compound	space group	case	theory	remark	result
Ta2O5(100) [C2/c]/SrO2(001) [I4/mmm] stack	-	-	ML-r²SCAN+rVV10 with HSE06 band edges	-	valence offset (film less substrate) -1.7 eV
Ni3N(11-21) [P6_322] on a BaNbO3(100) [Pm-3m] substrate	-	-	ML-r²SCAN+rVV10	this method failed a lab check	work of separation 2.5 J/m²
interface of InxAl1−xAs (x = 0.6875) with Zn0.1875Cd0.8125S0.9375Se0.0625, (001) orientation, at the in-plane lattice constant of GaSb	-	-	ML-HSE06 with spin–orbit coupling	this method failed a lab check	electron barrier from the first layer into the second 0.0 eV
orthorhombic Y14Ni3Ir3	Pnma, no. 62	-	ML-r²SCAN+rVV10	-	bulk modulus 66 GPa
Pnma GdScO3(110) on C2/c Y2SiO5(20-1)	-	-	ML-r²SCAN+rVV10 with HSE06 band edges	4f levels left out	valence offset (film less substrate) 0.6 eV
amorphous silicon boron phosphorus oxide (B/(Si+B+P) = 0.39, P/(Si+B+P) = 0.17)	-	-	ML-r²SCAN with HSE06's shift	a learned potential made the glass; this method failed a lab check	estimated Tauc gap 7.9 eV
cubic HfFePtZn	F-43m, no. 216	-	ML-DFT-r2SCAN	-	estimated band gap 0.0 eV
triclinic RuP3	P-1, no. 2	arsenic substitutional on phosphorus	ML-r²SCAN with HSE06 band edges	further charges may be stable	transition level above valence band (0/-1) 1.8 eV
interface of CdTe with Hg0.3125Cd0.6875S0.5Te0.5, (110) orientation, at the in-plane lattice constant of CdTe	-	-	ML-HSE06 with spin–orbit coupling	this method failed a lab check	hole barrier from the first layer into the second 0.0 eV
rhombohedral Sn4As3Se	R-3m, no. 166	-	ML-DFT-r2SCAN	-	estimated band gap 0.0 eV
hexagonal ScTa6Sn6	P6/mmm, no. 191	-	ML-DFT-r2SCAN	-	formation energy -0.2 eV per atom
rhombohedral K2ZnSn	R-3, no. 148	-	ML-DFT-r2SCAN	-	estimated band gap 0.5 eV
tetragonal YbCoHg5	P4/mmm, no. 123	-	ML-DFT-r2SCAN	-	phonon-limited resistivity at 300 K 34 μΩ cm
rhombohedral Zr3Ge2N2(0001) slab	R-3m, no. 166	-	ML-DFT-r2SCAN	-	work function 5.1 eV
monoclinic Ti2PtB3(010) slab	Cc, no. 9	-	ML-DFT-r2SCAN	-	surface energy 2.6 J/m²
tetragonal ordered AgIn0.5Al0.5Te2	I-4, no. 82	tellurium-site vacancy, defect formation energy minimized over growth conditions	ML-r²SCAN+rVV10 with HSE06 band edges	further charges may be stable	formation energy with Fermi level in mid gap 2.0 eV
Pd8CuAl2	C2/m	(11-3) surface	ML-r²SCAN+rVV10	-	surface energy 1.9 J/m²
triclinic BiCu2VO6	P-1, no. 2	-	ML-r²SCAN+U	-	shear modulus 36 GPa
orthorhombic Ti3AuSb5	Pmmn, no. 59	-	ML-DFT-r2SCAN	-	bulk modulus 93 GPa
tetragonal HgAl2SiAs4	I-4, no. 82	-	ML-G0W0 with spin-orbit coupling	-	estimated band gap 1.8 eV
amorphous Te-Sn (29 at.% Sn, balance Te)	-	-	ML-r²SCAN+rVV10	a learned potential made the glass	density 6.0 g/cm³
orthorhombic CuMnCl3	Pnma, no. 62	-	ML-r²SCAN+U+rVV10	-	electron effective mass 0.7 electron masses
monolayer Bi2Te3 on TiTe2	-	-	ML-r²SCAN+rVV10 with HSE06 band edges	this method failed a lab check	electron barrier -0.1 eV
monoclinic CeThTi4Re2B4	C2, no. 5	-	ML-DFT-r2SCAN	-	formation energy -0.5 eV per atom